Machine-learning estimates, not calculations

We ran estimated HSE on the Sn_{In}–S_{O} center in bixbyite indium oxide (Ia-3, No. 206) and found that its association energy (positive = bound) for neutral defects is -0.02 eV.

When the Zn_{Y}–Be_{Y} center in C-type yttrium oxide is calculated with surrogate HSE (remark: shallow levels aren't counted), the (0/-) level relative to the valence band maximum is 1.55 eV.

We ran ML-estimated r²SCAN on the Se–vacancy pair moving on the O sublattice in hafnium oxide (Pca21, No. 29) (polar orthorhombic, neutral charge state) and found that its migration barrier is 2.96 eV.

When the Ge_{Mg}–Cd_{Mg} center in rock-salt magnesium oxide is calculated with estimated HSE (remark: shallow levels aren't counted), the (-/2-) level relative to the valence band maximum is 6.04 eV.

When Pd on Si's site next to interstitial Mn in diamond cubic Si (Fd-3m) is calculated with ML-HSE (remark: shallow levels aren't counted), the (0/-) level's depth below the conduction band minimum is 0.15 eV.

We ran surrogate r²SCAN on diffusion of interstitial vanadium in tin dioxide (P42/mnm, No. 136) (rutile, 2+ charge state) and found that its migration barrier is 0.97 eV.

When Cl on C's site next to N on C's site in C (Fd-3m) is calculated with estimated HSE, the association energy (positive = bound) for Cl_{C} (q = +1) + N_{C} (q = 0) ⇌ (Cl_{C}-N_{C}) (q = +1) is 3.45 eV.

We ran surrogate HSE on the Cr_{i}–Sc_{Si} center in 4H-silicon carbide and found that its association energy (positive = bound) for Fermi energy at mid-gap is 1.11 eV.